Machine-learning estimates for materials that may not exist (not calculations).

[ML-r²SCAN] GaLaLu₇Pt₈ (203̄) in C2/m, no. 12: E_vac − E_F = 3.43 eV
[ML-r²SCAN] Au₇Sb₁₇ (311̄) in C2/m, no. 12: E_vac − E_F = 4.56 eV
[ML-r²SCAN+rVV10] EuFe₂Pd (001) in Cmcm, no. 63: E_vac − E_F = 3.53 eV
[ML-r²SCAN+rVV10] Bi₅Sr₄Te₂ (102) in P2/m, no. 10: E_vac − E_F = 3.72 eV
[ML-r²SCAN] SrPt3Rh2 in P6/mmm, (21-31) surface: E_vac − E_F = 4.30 eV
[ML-r²SCAN] TaMoWOs in F-43m, (110) surface: E_vac − E_F = 4.76 eV
[ML-r²SCAN+rVV10] CuGe₂K (001) in Pmmm, no. 47: E_vac − E_F = 1.63 eV
[ML-r²SCAN] BaSc2RuGe in P4/nmm, (112) surface: E_vac − E_F = 2.89 eV
[ML-r²SCAN] IMo₃O (112̄6) in R3̄, no. 148: E_vac − E_F = 4.17 eV
[ML-GGA-PBEsol] PbSn2Po3 in I4/mmm, (001) surface: E_vac − E_F = 4.03 eV
[ML-r²SCAN] As₂Mg (201̄) in C2/m, no. 12: E_vac − E_F = 4.26 eV
[ML-r²SCAN] LaN₂V (102) in I4̄2d, no. 122: E_vac − E_F = 2.56 eV